# ML estimates for real and hypothetical materials (not calculations)

Compound, Method, Remark, Work of adhesion [J m-2]
stack of two AgInP2Se6 monolayers, ML-r2SCAN+rVV10, this method failed a lab check, 0.266